Q: What does ML-r2SCAN give for amorphous SiO2/HfO2 with an oxide layer of 75% Ba and 25% In (remark: a learned potential made the glass; this method failed a lab check; the HfO2 is largely crystalline)?
A: The threshold voltage shift is -1.149 V.

Task: estimate the ML-r2SCAN result for amorphous SiO<sub>2</sub>/HfO<sub>2</sub> with a mixed-oxide dipole layer (50% Lu, 50% Ta) (remark: a learned potential made the glass; this method failed a lab check; the HfO2 is largely crystalline).
Answer: threshold voltage shift -0.075 V

Q: What does ML-r2SCAN give for amorphous SiO<sub>2</sub>/HfO<sub>2</sub> with a mixed-oxide dipole layer (75% Zr, 25% Li) (remark: a learned potential made the glass; this method failed a lab check; the HfO2 is largely crystalline)?
A: The threshold voltage shift is -0.362 V.

Q: What does ML-r2SCAN give for amorphous SiO<sub>2</sub>/HfO<sub>2</sub> with a mixed-oxide dipole layer (50% Ca, 50% In) (remark: a learned potential made the glass; this method failed a lab check; the HfO2 is largely crystalline)?
A: The threshold voltage shift is -0.582 V.